Output of a DFT surrogate for possibly hypothetical materials.

Q: What does ML-HSE06 hybrid DFT give for AsMn2O6 [R-3]?
A: The estimated band gap is 2.2 eV.

Q: What does ML-HSE06 hybrid DFT give for C7H5OS [P-1]?
A: The estimated band gap is 3.0 eV.

Q: What does ML-HSE06 hybrid DFT give for Ag6CuSr2TaTe8 [R3m]?
A: The estimated band gap is 1.5 eV.

Task: estimate the ML-DD-RSH-CAM with spin-orbit coupling result for As2Li3Te4 [P21/c].
Answer: estimated band gap 1.2 eV

Q: What does ML-HSEsol give for Cd16Cu8Hg8Se31Te [Cm]?
A: The estimated band gap is 0.2 eV.

Task: estimate the ML-HSE06 hybrid DFT result for O6SbSiSm [P21/c] (remark: 4f levels left out).
Answer: estimated band gap 5.3 eV

Task: estimate the ML-HSE06 hybrid DFT result for LiHgZn3AlS6 [P1].
Answer: estimated band gap 3.2 eV

Task: estimate the ML-HSE06 hybrid DFT result for MgNbO3F [C2/m].
Answer: estimated band gap 5.9 eV

Task: estimate the ML model of an optimally tuned hybrid with spin-orbit coupling result for CuHgO4P [C2/m].
Answer: estimated band gap 3.9 eV

Task: estimate the ML-HSE06 hybrid DFT result for La2GaAl7 [P-4m2].
Answer: estimated band gap 0.0 eV

Task: estimate the ML-HSE06 hybrid DFT result for CsP2ScSe7 [C2].
Answer: estimated band gap 2.2 eV

Q: What does ML-HSE06 hybrid DFT give for AgCu3I4 [I-42m]?
A: The estimated band gap is 2.5 eV.

Q: What does ML-HSE06 hybrid DFT give for BiCu8LuO12 [Imma]?
A: The estimated band gap is 1.2 eV.

Q: What does ML-HSE06 hybrid DFT give for Mg2Na3O16P5 [P2/c]?
A: The estimated band gap is 7.3 eV.

Task: estimate the ML-HSE06 hybrid DFT result for Br6Fr2PuTl [Fm-3m].
Answer: estimated band gap 3.4 eV

Q: What does ML-GW (G₀W₀@HSE06) give for F2Ge3Se5 [P21]?
A: The estimated band gap is 3.5 eV.